Rough figures, taken from calculations and perturbed at random.

What does approximate HSE06 give for the migration barrier (within the (0 0 1) plane) of interstitial Cu diffusion in bulk 2H-WSe₂ (P6₃/mmc, singly positive)? 0.48 eV.
In approximate HSE06, the migration barrier (in all three dimensions) associated with diffusion of the Si_C-V_C complex in diamond-cubic C (Fd3̄m, doubly negative) is 8.07 eV.
For the migration barrier (along [0 0 1]) for diffusion of the W_Ge-V_Ge complex in rutile GeO₂ (P4₂/mnm, doubly negative), the approximate r2SCAN value is 4.33 eV.
What does approximate HSE06 give for the migration barrier (in all three dimensions) of diffusion of the C_Si-V_Si complex in diamond-cubic Si (Fd3̄m, net charge 0, unpaired electrons: 2) (remark: If the spin changes on the way, to 0 unpaired electrons, the barrier in r2SCAN could be as low as 2.46 eV; If the spin changes on the way, to 0 unpaired electrons, the barrier in HSE06 could be as low as 2.37 eV)? 2.77 eV.
Within approximate r2SCAN, the migration barrier (along [0 0 1]) for interstitial Ge diffusion in orthorhombic Si₂N₂O (Cmc2₁, net charge 0) comes to about 0.9 eV.
The approximate HSE06 value of the migration barrier (within the (0 0 1) plane) for interstitial La diffusion in hexagonal BN (P6₃/mmc, triply positive) is about 0.2 eV.
The predicted migration barrier (within the (0 0 1) plane) for interstitial Cu diffusion in bulk 2H-MoS₂ (P6₃/mmc, singly positive), using approximate r2SCAN, is 0.29 eV.
Approximate HSE06 predicts the migration barrier (in all three dimensions) for interstitial Ta diffusion in zincblende ZnTe (F4̄3m, singly positive, unpaired electrons: 2) (remark: The search reached its limit of time before it had tried every likely hop, so a lower path is likelier than usual) to be about 1.35 eV.
For diffusion of the Cl_O-V_O complex in hexagonal La₂O₃ (P3̄m1, triply positive) (remark: The guest and the vacancy have formal charges of one sign, so they may repel, and be kept together only by the definition; In r2SCAN a form with the empty site further from the guest, or the host further rearranged, lies up to 0.2 eV below the lowest compact form), the migration barrier (within the (0 0 1) plane) at the approximate r2SCAN level of theory is 1.00 eV.
For diffusion of the Al_Sn-V_Sn complex in rutile SnO₂ (P4₂/mnm, net charge -5) (remark: The guest and the vacancy have formal charges of one sign, so they may repel, and be kept together only by the definition), we find the approximate r2SCAN migration barrier (in all three dimensions) to be 1.6 eV.
Density functional theory with approximate r2SCAN puts the migration barrier (in all three dimensions) for diffusion of the Ta_Ru-V_Ru complex in hcp Ru (P6₃/mmc) at 2.76 eV.
The approximate r2SCAN data give the migration barrier (within the (0 0 1) plane) for vanadium migration by the interstitial mechanism in SnO (P4/nmm, tetragonal, charge +2, unpaired electrons: 3) as 1.63 eV.
Approximate r2SCAN predicts the migration barrier (in all three dimensions) for interstitial Sn diffusion in zincblende InP (F4̄3m, doubly positive) to be about 1.04 eV.
This section concerns diffusion of the Si_Ga-V_Ga complex in zincblende GaAs (F4̄3m, doubly negative), whose migration barrier (in all three dimensions) in approximate HSE06 is 2.18 eV.
If approximate HSE06 is used for interstitial Mo diffusion in θ-Al₂O₃ (C2/m, doubly positive, unpaired electrons: 2), the resulting migration barrier (along [0 1 0]) is about 0.9 eV.
In the approximate HSE06 description of interstitial C diffusion in tetragonal SnO (P4/nmm, doubly negative) (remark: In r2SCAN a form with the displaced host atom further from the guest, or the host further rearranged, lies up to 0.8 eV below the lowest compact form), the migration barrier (within the (0 0 1) plane) is 0.95 eV.
In approximate HSE06, the migration barrier (within the (0 0 1) plane) associated with interstitial Be diffusion in wurtzite GaN (P6₃mc, doubly positive) is 0.4 eV.
